Machine-learning estimates, not calculations

surrogate r2SCAN+rVV10 predicts that Im-3m Ta(110) on Cmc21 Si2N2O(010) (remark: this method failed a lab check: work of separation) has an interface separation energy of 3 J m⁻². surrogate r2SCAN+rVV10 predicts that antifluorite K2Te(111) with a tetragonal Ta5Ge3(110) overlayer (remark: this method failed a lab check: work of separation) has an interface separation energy of 0.8 J m⁻².